Surrogate-model predictions

ML-predicted HSE06 run on monoclinic HfO2, P at a site normally held by Hf and Si occupying one Hf site side by side finished: binding energy (positive if they attract) (P_Hf(+1) + Si_Hf(+1) → P_Hf–Si_Hf(+2)) = 0.83 eV
surrogate HSE06 run on 3C-SiC, nearest-neighbour pair of the Ga-on-C substitution and the Ga-on-C substitution finished: defect-pair binding energy for Ga_C(0) + Ga_C(0) → Ga_C–Ga_C(0) = 0.86 eV